Estimates for ideal, clean interfaces

{"compound": "Cu3Au (111)/rutile-type silica (100)", "method": "estimated r²SCAN+rVV10", "remark": "this method failed a lab check: a work of adhesion's change between two substrates", "reversible work per unit area to separate the interface into two free surfaces [J m⁻²]": 0.34}
{"compound": "Nb2Se (100) with a niobium diarsenide (001) overlayer", "method": "estimated r²SCAN+rVV10", "work per unit area to separate the interface into two free surfaces [J m⁻²]": 2.73}
{"compound": "Pnma Sr2Si(100) on P21/m TiS3(001)", "method": "estimated r²SCAN+rVV10", "work per unit area to separate the interface into two free surfaces [J m⁻²]": 1.06}
{"compound": "nickel (111)/W-terminated ditungsten boride (001)", "method": "estimated r²SCAN+rVV10", "remark": "this method has passed no lab check, and failed one on pairs that react", "reversible work per unit area to separate the interface into two free surfaces [J m⁻²]": 5.45}
{"compound": "nickel carbide (10-14) with a Ti5Si4 (101) overlayer", "method": "estimated r²SCAN+rVV10", "work per unit area to separate the interface into two free surfaces [J m⁻²]": 4.34}
{"compound": "magnesium silicide (110) with a bismuth metasilicate (110) overlayer", "method": "estimated r²SCAN+rVV10", "work per unit area to separate the interface into two free surfaces [J m⁻²]": 1.85}
{"compound": "Pnma TiSi(110) on R-3m Sr2NI(10-14)", "method": "estimated r²SCAN+rVV10", "remark": "this method failed a lab check: work of separation", "work per unit area to separate the interface into two free surfaces [J m⁻²]": 1.02}
{"compound": "cubic zinc sulfide (110) with a ruthenium aluminide (100) overlayer", "method": "estimated r²SCAN+rVV10", "remark": "this method failed a lab check: work of separation", "work per unit area to separate the interface into two free surfaces [J m⁻²]": 2.71}
{"compound": "Ag2BaSnSe4 (001) with a strontium molybdate (101) overlayer", "method": "estimated r²SCAN+rVV10", "work per unit area to separate the interface into two free surfaces [J m⁻²]": 0.37}
{"compound": "I4/mmm TaNi2(001) on P6/mmm TaB2(10-12)", "method": "estimated r²SCAN+rVV10", "work per unit area to separate the interface into two free surfaces [J m⁻²]": 5.11}
{"compound": "AuSn (0001) with a nickel (111) overlayer", "method": "estimated r²SCAN+rVV10", "work per unit area to separate the interface into two free surfaces [J m⁻²]": 2.73}
{"compound": "palladium (100) with a Pd3Te2 (110) overlayer", "method": "estimated r²SCAN+rVV10", "work per unit area to separate the interface into two free surfaces [J m⁻²]": 2.6}
{"compound": "I4/mcm Hf2Ge(112) on P4/mmm MnGa(001)", "method": "estimated r²SCAN+rVV10", "work per unit area to separate the interface into two free surfaces [J m⁻²]": 3.46}
{"compound": "Pd(111) on Ti-ended Ti3AlC2(0001) (312 MAX structure)", "method": "estimated r²SCAN+rVV10", "remark": "this method has passed no lab check, and failed one on pairs that react", "reversible work per unit area to separate the interface into two free surfaces [J m⁻²]": 5.59}
{"compound": "platinum (001)/Si-terminated pentatungsten trisilicide (110)", "method": "estimated r²SCAN+rVV10", "remark": "this method has passed no lab check, and failed one on pairs that react", "reversible work per unit area to separate the interface into two free surfaces [J m⁻²]": 4.4}
{"compound": "lithium (110) with a titanium carbide (100) overlayer", "method": "estimated r²SCAN+rVV10", "work per unit area to separate the interface into two free surfaces [J m⁻²]": 1.81}
{"compound": "vanadium (110)/disilicon dinitride oxide (110)", "method": "estimated r²SCAN+rVV10", "remark": "this method failed its lab check", "reversible work per unit area to separate the interface into two free surfaces [J m⁻²]": 2.82}
{"compound": "Pm (0001) with an indium (101) overlayer", "method": "estimated r²SCAN+rVV10", "work per unit area to separate the interface into two free surfaces [J m⁻²]": 2.11}
{"compound": "Fm-3m TiC(100) on P213 FeSi(110)", "method": "estimated r²SCAN+rVV10", "remark": "this method failed a lab check: work of separation", "work per unit area to separate the interface into two free surfaces [J m⁻²]": 2.96}
{"compound": "CaAgP (10-10) with a ScNi2 (111) overlayer", "method": "estimated r²SCAN+rVV10", "remark": "this method failed a lab check: work of separation", "work per unit area to separate the interface into two free surfaces [J m⁻²]": 2.74}
{"compound": "Fm-3m Ag(111) on Fd-3m Bi2Sn2O7(110)", "method": "estimated r²SCAN+rVV10", "remark": "this method failed a lab check: work of separation", "work per unit area to separate the interface into two free surfaces [J m⁻²]": 0.59}
{"compound": "InGaO3 (10-12) with a Ti5Si4 (101) overlayer", "method": "estimated r²SCAN+rVV10", "remark": "this method failed a lab check: work of separation", "work per unit area to separate the interface into two free surfaces [J m⁻²]": 2.72}
{"compound": "Fe(110) on MgB2(10−11) (aluminium diboride structure)", "method": "estimated r²SCAN+rVV10", "remark": "this method has passed no lab check, and failed one on pairs that react", "reversible work per unit area to separate the interface into two free surfaces [J m⁻²]": 4.01}
{"compound": "hafnium triselenide (001) with a ScNiSb (110) overlayer", "method": "estimated r²SCAN+rVV10", "work per unit area to separate the interface into two free surfaces [J m⁻²]": 1.07}